Machine-learning estimates, not calculations

[surrogate r2SCAN+rVV10] L12 ScRh3(110)/orthorhombic Sb2Se3(101) stack (remark: this method failed a lab check: work of separation): work of separation W_sep = 2.6 J/m²
[surrogate r2SCAN+rVV10] trigonal BaZnO2(01-12)/perovskite KMgH3(110) stack: work of separation W_sep = 1.63 J/m²
[surrogate r2SCAN+rVV10] Ba(110) on VN(001) (rock salt structure) (remark: this method has passed no lab check, and failed one on pairs that react): work of separation W_sep = 1.33 J/m²
[surrogate r2SCAN+rVV10] Fm-3m LiCl(100) on P63/mmc Na3P(0001): work of separation W_sep = 0.33 J/m²
[surrogate r2SCAN+rVV10] P21/c MoO2(10-1) on I4/mcm CuAl2(110): work of separation W_sep = 2.58 J/m²
[surrogate r2SCAN+rVV10] cubic ThN(111)/trigonal SrMg2Bi2(0001) stack (remark: this method failed a lab check: work of separation): work of separation W_sep = 1.31 J/m²
[surrogate r2SCAN+rVV10] P63/mcm Hf5Ge3(10-10) on Fm-3m KH(110) (remark: this method failed a lab check: work of separation): work of separation W_sep = 1.31 J/m²
[surrogate r2SCAN+rVV10] Pm-3n Nb3Te(110) on Cmcm HfSi2(010): work of separation W_sep = 4.73 J/m²
[surrogate r2SCAN+rVV10] Re(0001)/CoSi2(110) (remark: this method has passed no lab check, and failed one on pairs that react): work of separation W_sep = 4.59 J/m²
[surrogate r2SCAN+rVV10] cubic K2Pt(110)/cubic CuI(110) stack: work of separation W_sep = 0.67 J/m²
[surrogate r2SCAN+rVV10] α2-Ti3Al(10-10)/CsCl-type YbPd(110) stack: work of separation W_sep = 2.97 J/m²
[surrogate r2SCAN+rVV10] cubic TiN(100)/cubic Ir3Ge7(110) stack: work of separation W_sep = 1.44 J/m²
[surrogate r2SCAN+rVV10] A15 Cr3Si(110)/orthorhombic KAs(001) stack (remark: this method failed a lab check: work of separation): work of separation W_sep = 1.7 J/m²
[surrogate r2SCAN+rVV10] β-WP2(010)/orthorhombic AuSn4(010) stack: work of separation W_sep = 0.86 J/m²
[surrogate r2SCAN+rVV10] hexagonal WC(10-10)/B2 TiRe(100) stack: work of separation W_sep = 5.88 J/m²
[surrogate r2SCAN+rVV10] NiAs-type RhTe(10-11)/monoclinic LuTaO4(010) stack (remark: this method failed a lab check: work of separation): work of separation W_sep = 0.67 J/m²
[surrogate r2SCAN+rVV10] tetragonal Hf2Si(211)/rhombohedral TlBiS2(0001) stack (remark: this method failed a lab check: work of separation): work of separation W_sep = 0.72 J/m²
[surrogate r2SCAN+rVV10] P4/nmm TaMoN(001) on Pm-3m VTc(110): work of separation W_sep = 3.11 J/m²
[surrogate r2SCAN+rVV10] cubic Co2MnSi(111)/hcp Lu(10-10) stack: work of separation W_sep = 4.13 J/m²
[surrogate r2SCAN+rVV10] hexagonal TiB2(0001)/monoclinic Zn2V2O7(021) stack (remark: this method failed a lab check: work of separation): work of separation W_sep = 4.4 J/m²
[surrogate r2SCAN+rVV10] Pm-3n Nb3Sn(110) on Fddd Sc2Se3(001) (remark: this method failed a lab check: work of separation): work of separation W_sep = 2.16 J/m²
[surrogate r2SCAN+rVV10] hexagonal MgTe(10-10)/orthorhombic BaSiO3(001) stack: work of separation W_sep = 0.63 J/m²
[surrogate r2SCAN+rVV10] tetragonal TiSb2(112)/δ-Ni2Si(001) stack: work of separation W_sep = 2.36 J/m²
[surrogate r2SCAN+rVV10] monoclinic Nb6C5(110)/hexagonal TiSe(10-10) stack: work of separation W_sep = 2.18 J/m²